Every entry in this file is a machine-learned estimate of what the listed functional would return, not a calculated or measured result. Some random noise has been added.

Note on the W(110)/TaN-ended ε-Fe2N-type Ta2N(10-11) junction incorporating C at a coverage of 1/3 ML (remark: not checked against measurements): impurity-modified work of separation with ML-predicted r2SCAN is 3.1 J/m².
The table lists the ML-predicted HSE06 defect-pair binding energy for SiGe, ordered as zinc blende (the real alloy is random) containing one B atom in place of a host Si atom and Au at a site normally held by Ge as nearest neighbours (remark: all defects neutral) as 0.3 eV.
Based on ML-predicted HSE06, the pairwise binding energy for the Li_i defect next to an extra Na atom between lattice sites in germanium (remark: all defects neutral) is estimated at 1.1 eV.
The ML-predicted HSE06 data give the pair dissociation energy (energy needed to split the neutral pair into isolated neutral defects) for a pair of adjacent defects in zinc-blende ZnTe comprising a single Na interstitial and Fe at a site normally held by Zn as about 0.5 eV.
If you need the relaxed work of separation (cost per unit area of detaching the film, with the impurity on the more favourable face) for a film of Ga(010) on rutile-type MgF2(110) with Zr at a dose of 1.0e15 cm^-2 at the interface (remark: this method failed a lab check: a work of adhesion's change between two substrates), ML-predicted r2SCAN+rVV10 gives about 0.6 J/m².
For a system consisting of interstitial W and Fe occupying one Hf site in adjacent positions in the polar orthorhombic HfO2 lattice, the ML-predicted HSE06 binding energy (drop in energy from two distant neutral defects to one neutral pair) is 8.7 eV.
When substitutional Te as a nearest neighbour of Al substituting for Ge in germanium is treated with ML-predicted HSE06, the pair binding strength (energy by which the neutral pair lies below its separate neutral constituents) is about 1.9 eV.
Property: segregation energy per dopant atom; system: the Ti interstitial where ZrOs (relaxed from COD 1523503) meets Si(001) (remark: an idealized interface); ML-predicted r2SCAN value: about -1.4 eV.
